ML estimates for possibly hypothetical materials (not first-principles results)

At the ML-DFT-HSE06 level, the tetragonal SrZnH$_4$ (112) surface (I4$_1$/a) (from the bulk band edges) shows an ionization energy of 6.2 eV.
According to ML-HSE06 on a learned potential's paths, Al$_{\mathrm{i}}$ migration in cubic Ga$_3$AlAs$_4$ (P-43m) (ion charge: 3, path: the easiest) has a migration barrier of 1.0 eV.
At the ML-DFT-r2SCAN level, a film of NiBi$_2$ on AlGaAs$_2$(001) shows an interface energy of 0.6 J/m².
According to ML-r2SCAN+rVV10, amorphous Ti63N20La17 oxide (remark: a learned potential made the glass) has a Young's modulus of 99 GPa.
According to ML-DFT-r2SCAN, an isolated Mn impurity in face-centered cubic gold has a heat of solution from its element of -0.9 eV.
At the ML-r2SCAN+rVV10 level, Sn(100)/BaO(001) (remark: this method failed a lab check) shows a work of separation of 0.7 J/m².
At the ML-DFT-r2SCAN level, hexagonal YbCuNi (P-62m) shows a plasma frequency of 3.0 eV.
At the ML-r2SCAN+D3 level, amorphous As$_{57}$S$_{43}$ (remark: a learned potential made the glass) shows a formation energy of 0.0 eV/atom.
At the ML-DFT-r2SCAN level, SiO$_2$/HfO$_2$ (amorphous, oxide dipole layer with P/V = 75/25) (remark: a learned potential made the glass; this method failed a lab check; the HfO2 is largely crystalline) shows a threshold shift of -0.46 V.
At the ML-DFT-r2SCAN level, Ca2TiSnO6 (Cmcm) shows a shear modulus of 97 GPa.
According to ML-DFT-r2SCAN, BiLiW2O8 (P-1) has a bulk modulus of 72 GPa.
According to ML-DFT-r2SCAN, orthorhombic Ba(PF$_3$)(PF$_6$)$_2$ (P2$_1$2$_1$2$_1$) has a hole mass of 22 m_e.